These calculated values have been blurred a little, so none is exact

We ran approximate r2SCAN on Au(i) in charge state -1 in HfO2 (P21/c) (monoclinic) (remark: The r2SCAN search in 96 sites also met a path whose top is at only about 1.6 eV) and found that its migration barrier (within the (1 0 0) plane) is 2.6 eV.